Values estimated by a neural network (not calculations).

[ML-r2SCAN+rVV10] C20H26CoF8Sb4O10 [P-1]: bulk modulus B = 15.5 GPa
[ML-r2SCAN] non-crystalline La0.39Si0.34Ta0.27O1.34N0.4 (remark: a learned potential made the glass): predicted band gap (tail states included) = 3.11 eV
[ML-r2SCAN] Sc3Os2Si3 [I-4]: formation energy per atom = -0.79 eV/atom
[ML-r2SCAN] BaRuRh (101) [Imma]: surface energy σ = 0.77 J/m²
[ML-r2SCAN] YSc2AlCu4C2N [Amm2]: predicted E_gap = 0.00 eV
[ML-r2SCAN] NaGaO2 [P-43m]: shear modulus G = 28.5 GPa
[ML-r2SCAN+rVV10] non-crystalline C39Si37H24 (1.793 g/cc) (remark: a learned potential made the glass): Young's modulus E = 98 GPa
[ML-r2SCAN+rVV10] LiN6 [P6/mmm]: shear modulus G = 14.3 GPa
[ML-RPBE] Tm3Hf5Mo9N7 (113) [P4/mmm]: ΔE_C (RPBE) = 1.10 eV
[ML-r2SCAN] Ca2AgGe2 (120) [Ibam]: surface energy σ = 0.78 J/m²
[ML-r2SCAN+rVV10] ML MoSSe (S side down)/Cu3Au (111): work of adhesion W_adh for rigid separation = 0.85 J/m²
[ML-r2SCAN] ordered Hf0.5Ti1.5Al [P-3m1]: bulk modulus B = 115 GPa